| Formula | Space group | Theory | Remark | Result |
|---|---|---|---|---|
| cubic HfTiMoRh | F-43m, no. 216 | ML-r2SCAN | - | unscreened plasma frequency 5.2 eV |
| orthorhombic Rb3Sr4ZnBi2O11 | P2_12_12_1, no. 19 | ML-r2SCAN | - | ε(0) 13 |
| SiH glass (atomic ratio Si:H = 47:53, 1.997 g/cm3) | - | ML-r2SCAN+rVV10 | a learned potential made the glass | energy of formation 0.2 eV/atom |
| orthorhombic Gd7SnPt3 | Pna2_1, no. 33 | ML-r2SCAN | - | predicted Eg 0.0 eV |
| monoclinic Pr2CoPtO6 | P2_1/c, no. 14 | ML-r2SCAN+U | without LO-TO splitting | top zone-centre optical mode 627 1/cm |
| K2MnO4 | Pnma | ML-r2SCAN+U | - | bulk modulus B0 31 GPa |
| tetragonal ZnMnGaO4 | P4_122, no. 91 | ML-r2SCAN+U | - | mh* 4 m0 |
| interface of β-Al1.25In0.5Ga0.25O3 with β-Al1.25In0.25Ga0.5O3, pseudomorphic on β-Al0.5Ga1.5O3(−201) | - | an ML model of a dielectric-dependent hybrid + SOC | this method failed a lab check | conduction band offset of β-Al1.25In0.25Ga0.5O3 with respect to β-Al1.25In0.5Ga0.25O3 0.2 eV |